Estimates, from a fitted model

Columns: ML-estimated thermal conductivity [W/(m K)]; ML-estimated enthalpy of formation [eV/atom]; ML-estimated volume per atom [Å³ per atom]; ML-estimated bulk modulus [GPa]; ML-estimated hardness [GPa]
Eu2Cd4Ge3As8 | 1.7 -0.43 24.7 56 3.55
Co3Si2Se6 | 2.7 -0.45 19.76 47.9 3.74
Sc2Ge3Se9 | 1.7 -0.85 25.6 28.6 2.06
barium iridium oxide Ba3Ir2O7 | 2.3 -2.07 15.32 122 6.5
samarium gallium sulfide Sm3Ga5S12 | 1.5 -1.47 21.9 63 4.11
calcium zinc fluoride Ca2Zn3F10 | 3.1 -3.27 12.85 73 2.33
Pr6Si5Ag6O22 | 1.6 -2.75 13.52 114 5.7
KTe2Cr | 1.9 -0.74 28.7 35.9 1.76
hexagonal MnSe6Ta3 (#182) | 3.2 -0.93 20.5 69 4.12
AlB0.05Os3.95Sb12 | 2.3 -0.14 23.0 112 5.1
calcium manganese fluoride Ca0.16Mn0.84F2 | 2.7 -3.15 13.07 87 2.71
rubidium silver telluride RbAg5Te3 | 0.19 -0.34 26.7 34.6 0.61
SrCuSeO | 2.0 -1.63 19.21 60 2.50
strontium magnesium tantalum oxide Sr3MgTa2O9 | 3.0 -3.34 12.82 148 11.5
erbium nickel phosphide ErNiP | 13 -1.25 16.38 125 6.4
gallium silver bismuth telluride Ga3Ag5Bi2Te10 | 0.48 -0.26 29.1 38.3 1.15
cadmium mercury silver sulfide Cd2HgAg2S4 | 0.52 -0.41 22.3 52 1.16
RbCu(BO2)3 | 3.5 -2.31 12.50 45.5 7.5
zinc beryllium selenide Zn0.92Be0.08Se | 6.0 -0.87 22.2 67 1.82
Hf5(SnCl)2 | 9 -0.93 21.2 106 3.51
barium zirconium telluride Ba3Zr2Te7 | 0.52 -1.52 35.3 40.8 1.60
rubidium rhenium chromium oxide RbReCrO3 | 3.4 -1.82 15.35 72 7.5
BaSn2SbPb2F19 | 0.76 -2.72 14.94 37.0 1.76
tetragonal cesium lithium telluride CsLi5Te3 (#136) | 1.6 -1.19 27.6 20.9 1.26
AgGd(WO4)2 | 1.9 -2.37 13.15 115 4.70
cobalt bromide CoBr3 | 1.3 -0.59 26.4 14.9 1.27
copper tin phosphide Cu3SnP7 | 3.3 -0.16 17.91 79 6.4
potassium yttrium chromium oxide K7Y3Cr8O32 | 2.1 -2.23 16.18 36.3 2.71
LaNd2Zr4HBr24 | 0.53 -1.81 32.4 14.7 1.17
Er4CoGa12 intermetallic | 23 -0.53 18.02 90 4.18
BiPSe3 | 0.9 -0.22 26.5 34.3 1.24
Ga2Cu0.23Cd0.77O4 | 5.4 -1.96 11.41 172 9.1